Estimated by a model fitted to DFT

compound; functional; remark; work of separation [J/m²]
Fd-3m YRh2 (110) deposited on Pbcn Rh2O3 (001); estimated r²SCAN+rVV10; this method failed a lab check: work of separation; 4.6
Cmcm ScSi (010) deposited on Pm-3m YMg (100); estimated r²SCAN+rVV10; -; 2.55
Pnma PtSi(100) on Pm-3m PdCu3(100); estimated r²SCAN+rVV10; -; 3.27
Pm-3m ErMg (111) deposited on Im-3m Nb (100); estimated r²SCAN+rVV10; -; 2.94